Machine-learning estimates, not calculations

Q: What does ML-HSE06 give for a nearest-neighbor Na_i–Fe_Al pair in sapphire (Al2O3)?
A: The pairing energy for Fe_Al^- + Na_i^+ ⇌ (Fe_Al-Na_i)^0 (energy cost of separating the pair) is 0.82 eV.

Q: What does estimated r2SCAN give for P migration by the interstitial mechanism in Y2O3 (space group Ia-3) (bixbyite, charge +1)?
A: The migration barrier is 1.41 eV.

Q: What does estimated HSE06 give for F on Si's site next to Te on Si's site in diamond cubic Si (space group Fd-3m)?
A: The pairing energy for F_Si^0 + Te_Si^+ ⇌ (F_Si-Te_Si)^+ (energy cost of separating the pair) is 2.57 eV.

Task: estimate the ML-HSE06 result for interstitial K next to interstitial N in monoclinic HfO2 (space group P21/c) (remark: shallow levels aren't counted).
Answer: (3+/2+) thermodynamic transition level above the valence band edge 1.79 eV

Q: What does ML-predicted HSE06 give for interstitial C (C_i) diffusion in β-Si3N4 (charge state -2)?
A: The migration barrier is 1.12 eV.

Q: What does ML-HSE06 give for a nearest-neighbor S_O–Al_Ti pair in rutile TiO2?
A: The pairing energy for Al_Ti^- + S_O^0 ⇌ (Al_Ti-S_O)^- (energy cost of separating the pair) is 0.26 eV.

Q: What does estimated HSE06 give for a nearest-neighbor Co_i–Cl_i pair in α-GaN (remark: shallow levels aren't counted)?
A: The (3+/2+) thermodynamic transition level above the valence band edge is 0.72 eV.

Task: estimate the ML-estimated HSE06 result for Ag on C's site next to N on C's site in 4H-SiC (space group P63mc) (remark: shallow levels aren't counted).
Answer: (−/2−) thermodynamic transition level above the valence band edge 2.29 eV

Task: estimate the ML-predicted HSE06 result for a nearest-neighbor W_Ga–F_As pair in CuAu-I ordered In0.5Ga0.5As (space group P-4m2) (ordered alloy structure).
Answer: pairing energy for F_As^+ + W_Ga^+ ⇌ (F_As-W_Ga)^2+ (energy cost of separating the pair) 0.41 eV

Task: estimate the estimated HSE06 result for a nearest-neighbor Mg_Si–Ga_O pair in low quartz (SiO2).
Answer: pairing energy for E_F at midgap (energy cost of separating the pair) 4.1 eV

Task: estimate the ML-estimated r2SCAN result for the Nb–vacancy pair moving on the La sublattice in hexagonal La2O3 (charge state -1).
Answer: migration barrier 2.11 eV

Q: What does ML-r2SCAN give for interstitial He (He_i) diffusion in bulk 2H-MoS2 (charge state +2)?
A: The migration barrier is 0.92 eV.

Task: estimate the ML-predicted HSE06 result for a nearest-neighbor Sc_B–Ga_N pair in h-BN (space group P6_3/mmc).
Answer: pairing energy for neutral defects (energy cost of separating the pair) 1.2 eV

Task: estimate the estimated HSE06 result for a nearest-neighbor Na_Ga–Be_Ga pair in InGaZnO4 (space group P2/m) (ordered alloy structure).
Answer: pairing energy for E_F at the CBM (energy cost of separating the pair) -0.61 eV

Q: What does estimated HSE06 give for Sc on Zr's site next to Se on O's site in monoclinic ZrO2 (space group P21/c)?
A: The pairing energy for Sc_Zr^- + Se_O^2+ ⇌ (Sc_Zr-Se_O)^+ (energy cost of separating the pair) is 0.89 eV.

Q: What does ML-r2SCAN give for interstitial Fe (Fe_i) diffusion in ordered ferroelectric Hf0.5Zr0.5O2 (charge state 0)?
A: The migration barrier is 1.61 eV.